Estimates only: a machine-learned model predicted what each named method would give, and no value below is a calculation or measurement. Some random noise has been added.

The table lists the ML-predicted r2SCAN meta-GGA relaxed separation work for the Cu(111)/ZrO2-terminated BaZrO3(001) junction incorporating a sheet density of 1.2e15 C atoms per cm² (remark: not checked against measurements) as about 0.14 J/m².
With exchange and correlation described by ML-predicted r2SCAN meta-GGA, the segregation energy (energy change on moving the dopant from inside the semiconductor to its most stable interface site) for Sn on a host lattice site placed at the amorphous SixGe1−xO2 (x = 0.9)-on-Si(001) interface (remark: an idealized interface; a learned potential made the glass) is about -0.1 eV.
For a system consisting of Au on Ge's site next to interstitial Pt in zinc-blende SiGe (F-43m, an ordered alloy), the ML-predicted HSE06 hybrid DFT association energy (positive = bound) for neutral pair from neutral constituents is 1.2 eV.
As for one Ni atom in an interstitial position added to a vacancy decorated with three Ga on adjacent substitutional sites in Ge (germanium), the trapping energy (energy released when the neutral cluster binds one more neutral interstitial) with ML-predicted HSE06 hybrid DFT comes out at 2.8 eV.
In this work, the binding energy for neutral pair from neutral constituents (positive = bound) for a vacancy–zirconium defect pair (VTi–ZrTi) in tetragonal TiSrO₃ (I4/mcm) at the ML-predicted HSE06 hybrid DFT level is -0.1 eV.
In ML-predicted HSE06 hybrid DFT, the Eb (positive if bound) for neutral pair from neutral constituents associated with C on O's site next to Ga on Al's site in rhombohedral LaAlO3 (R-3c) is about 0.29 eV.
The value we adopt for the ML-predicted HSE06 hybrid DFT binding energy (positive if they attract) (between neutral defects) of a C–Se defect pair (CGe–SeGe) in zinc blende SiGe (an ordered alloy) is about 0.62 eV.
Within the ML-predicted HSE06 hybrid DFT approximation, the association energy for neutral defects (energy cost of separating the pair) for a complex of a Sc-on-Si substitution and an interstitial Ru atom (Sc(Si)–Ru(i)) in zinc-blende SiGe (#216, long-range-ordered alloy) takes the value 1.84 eV.
The dopant segregation energy that ML-predicted r2SCAN meta-GGA assigns to interstitial Pt at the interface that SiGe(001) forms with V3Ge (relaxed from COD 1538974) (remark: an idealized interface) is -3.0 eV.
The ML-predicted HSE06 hybrid DFT value of the neutral-interstitial binding energy for a vacancy with two Al on neighbouring lattice sites in Ge (germanium) with the Mn interstitial attached is 2.8 eV.
